In the case of BaSr2Re2Si4O14, the room-temperature ML-estimated volume per atom is 13.4 Å³.
Subject: HgAgSbSe3 ML-estimated band gap
Hi, the value is 0.36 electronvolts.
MoNbRbO6 (ML-estimated ε_0: 19)
It is known that TiSiO4 (titanium orthosilicate) has an ML-estimated modulus of compression of 90 GPa.
A: Ir2V4Sr2H2O17 has an ML-estimated average atomic volume of 11.68 Å³.
Just to confirm, the room-temperature ML-estimated bandgap of CoHoSe2 is 0.24 eV.
At room temperature the ML-estimated room-temperature resistivity of CeCo2Sn2 is approximately 40.8 μΩ cm.
yeah Li8GeS6 has an ML-estimated room-temperature thermal conductivity of 0.0291 W/(cm K)
The tabulated ML-estimated band gap of SrTi0.96V0.04O3 is 2.9 eV.
// KInO2: ML-estimated heat of formation is -2.0 eV per atom
hexagonal Nb6Sr3Si4O26 (space group P-62m) | ML-estimated a-axis lattice constant | 8.19 angstroms
At 300 K, GaC0.0001N0.9999 (F-43m) has an ML-estimated bandgap of 3.4 eV.